Approximate values: calculated results with some random noise added.

If you need the (0/-1) CTL above the VBM for a Mg–Si defect pair (Mg_B–Si_B) in h-BN (P63/mmc, No. 194) (remark: the host may rearrange around Mg_B–Si_B(-1)), approximate r2SCAN gives 3.69 eV.
The approximate HSE06 result for the (+4/+2) CTL above the VBM of a Cl–Y defect pair (Cl_O–Y_Zr) in monoclinic ZrO2 (P21/c, No. 14) (remark: the host may rearrange around Cl_O–Y_Zr(+2)) is about 0.65 eV.
Property: (+1/0) CTL above the VBM; system: a S–Zr defect pair (S_N–Zr_Al) in AlN; approximate r2SCAN value: 3.7 eV.
As for a Cd–vacancy defect pair (Cd_Ga–v_Ga) in GaP (remark: Cd_Ga–v_Ga can rearrange into a lower defect), the (-3/-4) CTL above the VBM with approximate r2SCAN comes out at 1.12 eV.
The entry for C on Si's site next to interstitial H in alpha-quartz SiO2 (P3221) records the approximate HSE06 (+1/-1) CTL above the VBM as about 5.56 eV.
With the approximate PBE0 functional, the (+1/-1) CTL above the VBM for H in an interstitial position in MgO works out to 5.2 eV.
The value we adopt for the approximate r2SCAN (+3/+2) CTL above the VBM of a C–F defect pair (C_Al–F_O) in sapphire (Al2O3) (remark: C_Al–F_O can rearrange into a lower defect) is -0.54 eV.
Based on approximate PBE0, the (+1/0) CTL above the VBM for W on Hf's site in HfO2 (Pca21) is estimated at about 4.0 eV.
